# Values estimated by a neural network for real and hypothetical materials (not first-principles results)

According to ML-PBEsol + SOC, OsRhSb2Sn in P4_2/mmc, no. 131 has an electrical resistivity at 300 K of 52 μΩ·cm.

At the ML-r2SCAN+rVV10 with HSE06 band edges level, La(001) on Si-ended La2SiO5(010) (X1 oxyorthosilicate structure) shows an n-SBH of 1.14 eV.

According to ML-HSE06, the Sc2SeTe2 (0 1 0) surface in Immm, no. 71 (from the bulk band edges) has an E_vac − E_VBM of 5.19 eV.

According to ML-HSE06, Sr4Zr3Ti3O16 (strontium zirconium titanium oxide) in C2, no. 5 has an electronic dielectric constant of 4.55.

At the ML-r2SCAN+rVV10 level, monolayer MoSSe (Se side down) in contact with Ru(10-10) shows a work of separation without relaxation of 1.50 J/m2.

At the ML-r²SCAN level, the (100) surface of ZnHgSe2 in Pm shows a surface energy per unit area of 0.22 J/m2.

According to ML-HSE06, the F_O defect in ScNdO3 (scandium neodymium oxide) in Cm, no. 8 (remark: further charges may be stable; 4f levels left out) has a trap level Et − Ev (0/+1) of 5.08 eV.

According to ML-HSE06, BaCu2GeSe4 in P3_121, no. 152 has a predicted band gap of 1.69 eV.

At the ML-r2SCAN+rVV10 level, monolayer ZrNCl in contact with Os(10-10) shows a work of separation without relaxation of 0.46 J/m2.

At the ML-r²SCAN level, Rb3Ta(O2)4 in I-42m shows an isotopically pure average lattice thermal conductivity at 300 K (r2SCAN, BTE) of 0.80 W m-1 K-1.

According to ML-r2SCAN+rVV10, NiAl(110) on TiSi2(111) (C54 structure) (remark: this method failed a lab check) has an interfacial cleavage energy of 2.50 J/m2.

At the ML-r2SCAN+rVV10 with HSE06 band edges level, the N_S defect in HfP2S6 in Fdd2, no. 43 (in the growth environment that most promotes this defect) (remark: further charges may be stable) shows a formation energy for EF in the middle of the band gap of 1.43 eV.

According to ML-r2SCAN, without spin-orbit coupling, over all directions, RbK2P (rubidium potassium phosphide) in P1, no. 1 has a conduction-band effective mass of 0.227 m₀.

According to ML-r2SCAN+rVV10, monolayer BiOCl in contact with Ni(111) has a work of separation without relaxation of 0.51 J/m2.

At the ML-r²SCAN level, a single C ↔ S site swap in C18H16N2O2S2 in P-1, no. 2 (charge: 0) shows an energy required to interchange two atoms on nearby lattice sites of 1.41 eV.

According to ML-r²SCAN, Na2Al7Ni4Ge4 (sodium aluminum nickel germanide) in P2/c, no. 13 has a ΔEf of -0.35 eV/atom.

According to an ML model of the study of a defect (r2SCAN, against HSE06's band edges), the Ta_S defect in MgBe2S3 (magnesium beryllium sulfide) in Cc, no. 9 (remark: further charges may be stable) has a formation energy of the defect with the Fermi level at mid-gap, under growth conditions that favour it of 3.89 eV.

At the ML-r2SCAN+rVV10 with HSE06 band edges level, Fm-3m Na2Se(111) on F-43m BAs(111)B shows an Ev(film) - Ev(substrate) of -1.78 eV.

At the ML model of a dielectric-dependent hybrid + SOC level, SrSnO3/LaGa0.25Sc0.75O3 on Ba0.5Sr0.5HfO3(001) (remark: this method failed a lab check) shows an Ec(second layer) - Ec(first layer) of 2.77 eV.

At the ML-HSE06 + SOC level, Hg0.3125Mg0.6875Se0.9375Te0.0625/In0.875Ga0.125As0.875Sb0.125 on InAs(001) (remark: this method failed a lab check) shows an Ec(second layer) - Ec(first layer) of -0.55 eV.

At the ML-r2SCAN+rVV10 with HSE06 band edges level, Fm-3m PbS(111) on Fdd2 Ag2O3(110) shows an Ev(film) - Ev(substrate) of 1.49 eV.

According to ML-r2SCAN+rVV10 with HSE06 band edges, a Ti2AlN(0001) (P6_3/mmc)/MgGeAs2(101) (I-42d) Schottky contact (remark: this method failed a lab check) has an n-SBH of 0.76 eV.

At the ML-r2SCAN+rVV10 with HSE06 band edges level, monolayer WSi2N4 on RhTe2 (remark: this method failed a lab check) shows an n-SBH of 2.03 eV.

At the ML-r2SCAN+rVV10 with HSE06 band edges level, TiN(001) on MgWO4(−111) (wolframite structure) shows an n-SBH of 0.43 eV.